Estimates, from a fitted model

Table. ML-estimated Debye temperature [K].
PdMn3 347
K5SiAs3 196
SnCo2FeSe4 224
BaGa0.8Al0.2Ge 263
CrY2AsO7 (Fd-3m) 568
BaAlP0.98N0.02 303
Sr0.85Dy0.15 137
SrCu2Sb0.1As1.9 251
Ru0.84Pt0.16 476
ordered Si0.125Sn0.625Ge0.25 258
In4AuLaSi2 225
P2LaIr2 302
Fe0.52Rh1.48 434
Gd3Bi4Ni3 210
MgGe 347
Fe5Sm3Se12 217
Ag5Cd2S6 176
In2CdGeAs4 242
HgAlPS 265
Sr2Zn0.9Mg0.1Sb2 225
VCs7As4 108
AsSe3 156
Zr0.2Hf0.8 230
FeP2Pd2 311